crystal & space group & system & theory & remark & transition level above valence band (+1/0) [eV] \\
\hline
GeS2 & #43 & Zr incorporated on the Ge sublattice & ML-DD-RSH-CAM & further charges may be stable & 0.87 \\